rhombohedral HfMg₂ZrO₆ (R-3), (0001) surface plane by ML-r²SCAN -> specific surface energy 1.18 J m⁻²
Li4Nb2O7 (C2/m), (11-1) surface by ML-r²SCAN -> specific surface energy 0.66 J m⁻²
orthorhombic K₃Rb₉Cu₄Au₈O₈ (Cmcm), (0 1 0) surface plane by ML-r²SCAN+rVV10 -> specific surface energy 0.41 J m⁻²
tetragonal Na₅AgSb₂ (P-4m2), (0 0 1) surface plane by ML-r²SCAN -> specific surface energy 0.31 J m⁻²